Properties predicted by machine learning for possibly hypothetical materials.

crystal; symmetry; method; result
Sr₂Na₆ON; Fm3̄m; ML-DFT (r2SCAN); imaginary part of the interband dielectric function at 2 eV 1.9
Al₅Pt₃La; Pnma; ML-DFT (r2SCAN); elastic anisotropy (universal index) 0.3